compound & symmetry & functional & static k value \\
\hline
SnGa18P18S & P1 & ML-r²SCANh & 12.2 \\
trigonal AlHgLa3S7 & P3m1, #156 & ML-r2SCAN meta-GGA & 17.6 \\
orthorhombic ZrFe2O5 & Cmcm, #63 & ML-r²SCAN+U and HSE06 & 18.1 \\
monoclinic Mg2Ca3As2S2 & C2/m, #12 & ML-r²SCAN and r²SCAN+rVV10 & 13.7 \\
trigonal VNbCaO6 & P3, #143 & ML-r2SCAN meta-GGA & 22.6 \\
monoclinic TiNi2OF6 & Cc, #9 & ML-r2SCAN meta-GGA & 8.0 \\
CaPb(CO3)2 & I41/amd & ML-r2SCAN meta-GGA & 17.5 \\
rhombohedral SnTiCl6 & R-3, #148 & ML-r²SCAN+rVV10 and PBEsol+U & 35.0 \\